Estimated by a model fitted to DFT

| Compound | Functional | Remark | Work of separation [J/m²] |
|---|---|---|---|
| NbP(101) (I4_1md) covered by Ti3AlN(110) (Pm-3m) | estimated r2SCAN+rVV10 | - | 4.5 |
| Zr5Te4(110) (I4/m) covered by NbGa3(101) (I4/mmm) | estimated r2SCAN+rVV10 | - | 1.3 |
| Pm-3m SrMg(100) on Cmme Pb2OClF(010) | estimated r2SCAN+rVV10 | this method failed a lab check: work of separation | 0.8 |
| BaZnO2(01-12) (P3_121) covered by Cr3C2(001) (Pnma) | estimated r2SCAN+rVV10 | this method failed a lab check: work of separation | 2.1 |
| RhSi(110) (P2_13) covered by Pd3S(001) (Cmcm) | estimated r2SCAN+rVV10 | - | 2.7 |
| CaO(100) (Fm-3m) covered by Cu15Si4(100) (I-43d) | estimated r2SCAN+rVV10 | this method failed a lab check: work of separation | 1.3 |
| Ir(111) in contact with α-cristobalite-type SiO2(101) | estimated r2SCAN+rVV10 | this method failed a lab check: a work of adhesion's change between two substrates | 0.4 |
| MnTiO3(0001) (R-3) covered by In4Te3(010) (Pnnm) | estimated r2SCAN+rVV10 | - | 0.6 |
| Nb3Se4(10-10) (P6_3/m) covered by Nb5N6(10-10) (P6_3/mcm) | estimated r2SCAN+rVV10 | - | 2 |
| BeSiN2(100) (Pna2_1) covered by Nb3Si2(111) (P4/mbm) | estimated r2SCAN+rVV10 | this method failed a lab check: work of separation | 3.1 |
| Fm-3m RbF(100) on Fm-3m K2Se(111) | estimated r2SCAN+rVV10 | - | 0.2 |
| Fm-3m YSe(100) on Pm-3n V3Si(100) | estimated r2SCAN+rVV10 | - | 1.9 |